These calculated values have been blurred a little, so none is exact.

In approximate r²SCAN, the unrelaxed work of separation associated with crystalline V on top of Al2O3 (remark: a learned potential made the glass) is 3.03 J/m².
Within approximate r²SCAN, the unrelaxed work of separation for largely disordered MgZn on top of Al2O3 (remark: a learned potential made the glass) comes to 2.10 J/m².
Result for 1L-MoSSe (Se side down) on a Ni(100) electrode, approximate r²SCAN+rVV10 level, unrelaxed work of separation: about 1.51 J/m².
For a system consisting of 1L-SnS2 on an Ag(110) electrode, the approximate r²SCAN+rVV10 unrelaxed work of separation is about 1.28 J/m².
The approximate r²SCAN value of the unrelaxed work of separation for W3Be on top of HfO2 (remark: a learned potential made the glass) is 2.8 J/m².
At the approximate r²SCAN level, the unrelaxed work of separation for Cd on top of HfO2 (remark: a learned potential made the glass) is 0.3 J/m².
According to approximate r²SCAN, the unrelaxed work of separation for largely disordered AuBa on amorphous ZrO2 with 7 O/nm² between them (remark: a learned potential made the glass) equals 2.87 J/m².
The approximate r²SCAN+rVV10 unrelaxed work of separation for 1L-HfS2 on an Os(10-10) electrode (remark: the sheet didn't stay whole) is about 1.83 J/m².
